## ZnCa<sub>3</sub>ON<sub>2</sub> (No. 123)
ML-r²SCAN results
vib. free energy (100 K): 52.6 meV per atom